Learned estimates of DFT results.

When NaY3Se4 (No. 139) is calculated with ML-DFT (r2SCAN), the ε2^inter(2 eV) is 1.22.

When ScOsB2 (No. 191) is calculated with ML-DFT (r2SCAN), the ε2^inter(2 eV) is 18.4.

When Sr2Ga2IrRhPb2 (Cmc21) is calculated with ML-DFT (r2SCAN), the ε2^inter(2 eV) is 14.0.

We ran ML-DFT (r2SCAN) on SrN4Cr (No. 123) and found that its ε2^inter(2 eV) is 9.2.

When ZrNbB3 (No. 11) is calculated with ML-DFT (r2SCAN), the ε2^inter(2 eV) is 19.7.

When LuCuSb2 (P4/nmm) is calculated with ML-DFT (r2SCAN), the ε2^inter(2 eV) is 17.1.

When Ca2Rh4Cu3 (No. 64) is calculated with ML-DFT (r2SCAN), the ε2^inter(2 eV) is 20.7.

When Y6CoS4 (No. 63) is calculated with ML-DFT (r2SCAN), the ε2^inter(2 eV) is 8.6.